Machine-learning estimates

ML-r2SCAN run on La3Hf3GaAg2Ge5 (space group P3m1, #156) finished: figure of merit ρλ along the optimal transport axis = 33 ×10⁻¹⁶ Ω m²
ML-r2SCAN+rVV10 run on Ba2AuBeN (space group P21/m, #11) finished: figure of merit ρλ along the optimal transport axis = 19 ×10⁻¹⁶ Ω m²
ML-r2SCAN+rVV10 run on La5SbP4 (space group C2/m, #12) finished: figure of merit ρλ along the optimal transport axis = 290 ×10⁻¹⁶ Ω m²
ML-r2SCAN run on SrRhPo (space group P3m1, #156) finished: figure of merit ρλ along the optimal transport axis = 14 ×10⁻¹⁶ Ω m²
ML-r2SCAN+rVV10 run on YPtAuZn (space group R3m, #160) finished: figure of merit ρλ along the optimal transport axis = 11 ×10⁻¹⁶ Ω m²
ML-r2SCAN run on V9Co5NiSnC2 (space group P4/mbm, #127) finished: figure of merit ρλ along the optimal transport axis = 19 ×10⁻¹⁶ Ω m²
ML-r2SCAN run on YMn3NiMo3 (space group P-1) finished: figure of merit ρλ along the optimal transport axis = 20 ×10⁻¹⁶ Ω m²
ML-r2SCAN run on Ni2SiTe (space group P-6m2, #187) finished: figure of merit ρλ along the optimal transport axis = 9 ×10⁻¹⁶ Ω m²
ML-r2SCAN run on Pt2InSbSe2 (space group P21, #4) finished: figure of merit ρλ along the optimal transport axis = 177 ×10⁻¹⁶ Ω m²
ML-r2SCAN run on Th12AlB5 (space group Immm, #71) finished: figure of merit ρλ along the optimal transport axis = 19 ×10⁻¹⁶ Ω m²
ML-r2SCAN run on LaSnF (space group Cmcm, #63) finished: figure of merit ρλ along the optimal transport axis = 23 ×10⁻¹⁶ Ω m²
ML-r2SCAN run on Mg5Rh6Pd (space group Immm) finished: figure of merit ρλ along the optimal transport axis = 9 ×10⁻¹⁶ Ω m²